However they are worded, all statements below give machine-learned estimates of the named method's results, not calculations or measurements. Some random noise has been added.

Entry for a pair made of interstitial Ru and Se at the O position in ferroelectric orthorhombic HfO₂: ML-predicted HSE06 binding energy Eb (> 0 is attractive) for neutral defects = about 0.6 eV.
For the In_Zr–Zn_Zr center in zircon (ZrSiO₄), we find the ML-predicted HSE06 binding energy of the complex (neutral defects, > 0 is attractive) to be -0.1 eV.
Note on the Sb2V cluster in α-germanium with a single Fe interstitial attached: interstitial detachment energy (cost of moving the added interstitial far from the cluster, all species neutral) with ML-predicted HSE06 is 2.93 eV.
Applied to a dopant-vacancy complex of composition As2SV in Ge, ML-predicted HSE06 gives the full dissociation energy (cost of separating the cluster into a vacancy and individual dopants, all neutral) as 5.4 eV.
ML-predicted HSE06 | a pair made of a substitutional cobalt impurity and a substitutional molybdenum impurity (CoGe–MoGe) in diamond-cubic germanium | E_bind for neutral defects (> 0 is attractive) | 1.2 eV
For C substituting for Ge at the interface between C₄₉-TiSi₂ and Ge(111) (remark: an idealized interface), the ML-predicted r2SCAN segregation energy (final minus initial energy as the dopant leaves the semiconductor interior for the best interface site) is about -1.0 eV.
According to ML-predicted HSE06, the binding energy (cost of moving the two defects far apart, all species neutral) for a single Cu atom replacing Mo in the first coordination shell of an empty Se lattice site in MoSe₂ monolayer equals about 2.5 eV.
Entry for one Au atom in an interstitial position at the plane of contact between NiSi₂ (fluorite type) and Ge(100) (remark: an idealized interface): ML-predicted r2SCAN interfacial dopant segregation energy = -2.0 eV.
Estimated pairing energy (neutral pair from neutral constituents, > 0 is attractive) for a pair made of a Cl dopant on a Te site and O in an interstitial position in cubic cadmium(II) telluride (ML-predicted HSE06): 1.4 eV.
What does ML-predicted r2SCAN+rVV10 give for the work of separation of an overlayer of Ag(111) on TeO₂(101) with 10.4 atoms of Cl per square nanometre at the buried interface (remark: this method failed a lab check: a work of adhesion's change between two substrates)? about 0.4 J m-2.
[ML-predicted HSE06] The binding energy (positive if they attract) (between neutral defects) for the vacancy-nickel pair (V_Cu–Ni_i) in cuprite Cu2O is 3.6 eV.
Q: What is the ML-predicted HSE06 binding energy for neutral pair from neutral constituents (> 0 is attractive) for As on Ge's site next to Mg on Si's site in zinc-blende SiGe (F-43m, an ordered alloy)? A: 2.0 eV.
Method: ML-predicted HSE06; property: total cluster binding energy; structure: a vacant site bordered by three Se in substitutional positions in diamond-cubic Ge (Fd-3m) (remark: all defects neutral); value: 6.39 eV.
This section concerns the complex formed by a substitutional F atom and a substitutional Br atom in Si-I, whose binding energy (positive if they attract) (between neutral defects) in ML-predicted HSE06 is 3.0 eV.
